Estimates, from a fitted model

For each compound: ML-estimated electrical resistivity [μΩ-cm]; ML-estimated Debye temperature [K]
SrP2Pt2: 46.6 250
MnScSi: 161 470
Al3Ca: 16.5 460
BaCuSi3: 25.6 410
Yb2Sc17Cd10Si6Pd4: 68 310
SrFe2As1.07P0.93: 178 320
Ti2Tl4Cu: 92 180
Al2Ti3PdN: 126 520
TbGaRe2C: 86 290
BaAl9Sb2: 49.9 310
SmCrAsO: 2083 270
Pr2InC (P63/mmc): 128 240
Tm2Fe3C5: 131 450
ScAuPd: 18.6 260
La0.4Lu0.6P: 112 330
Zr2B2H: 21.2 670